Machine-learning estimates, not calculations

{"formula": "zircon-type hafnium silicate", "case": "Sn-B pair (Sn_Si–B_Si)", "xc": "ML-predicted HSE06", "binding energy (positive if they attract) (B_Si(+1) + Sn_Si(+1) → B_Si–Sn_Si(+2)) [eV]": 0.42}
{"formula": "zinc-blende gallium antimonide", "sg": "F-43m", "case": "interstitial Ar diffusion, neutral", "xc": "ML-predicted r2SCAN", "migration barrier [eV]": 0.97}
{"formula": "diamond-cubic carbon", "sg": "Fd-3m", "case": "interstitial Al diffusion, neutral", "xc": "ML-predicted r2SCAN", "migration barrier [eV]": 1.26}
{"formula": "2H-aluminum nitride", "case": "N-vacancy pair (N_i–v_Al)", "xc": "ML-HSE06", "remark": "shallow levels aren't counted", "transition level above valence band (-2/-3) [eV]": 4.39}
{"formula": "wurtzite zinc oxide", "sg": "P63mc", "case": "Zn-vacancy-assisted migration of Zn-site C, neutral", "xc": "estimated r2SCAN", "migration barrier [eV]": 2.56}
{"formula": "beta-silicon carbide", "case": "P-In pair (P_Si–In_C)", "xc": "ML-predicted HSE06", "remark": "shallow levels aren't counted", "transition level above valence band (+2/+1) [eV]": 0.37}
{"formula": "HZO", "sg": "Pc", "case": "Fe-N pair (Fe_i–N_O), chemically ordered alloy", "xc": "ML-estimated HSE06", "binding energy (positive if they attract) (N_O(+1) + Fe_i(+2) → N_O–Fe_i(+3)) [eV]": 1.05}
{"formula": "tungstenite (tungsten disulfide)", "sg": "P63/mmc", "case": "W-Be pair (W_i–Be_W)", "xc": "estimated HSE06", "remark": "shallow levels aren't counted", "transition level below conduction band (0/-1) [eV]": 1}
{"formula": "sinoite (disilicon dinitride oxide)", "case": "vacancy-Zr pair (v_Si–Zr_Si)", "xc": "ML-estimated HSE06", "binding energy (positive if they attract) (between neutral defects) [eV]": 1.66}
{"formula": "baddeleyite-type hafnium oxide", "case": "H-Mn pair (H_i–Mn_Hf)", "xc": "estimated HSE06", "remark": "shallow levels aren't counted", "transition level above valence band (-3/-4) [eV]": 5.33}
{"formula": "ceria (CeO2)", "sg": "Fm-3m", "case": "In on Ce's site next to a vacancy of O", "xc": "estimated HSE06", "remark": "shallow levels aren't counted", "transition level below conduction band (+1/-1) [eV]": 0.65}
{"formula": "wurtzite gallium nitride", "case": "Ti-Ti pair (Ti_Ga–Ti_Ga)", "xc": "surrogate HSE06", "remark": "shallow levels aren't counted", "transition level above valence band (+2/+1) [eV]": 2.23}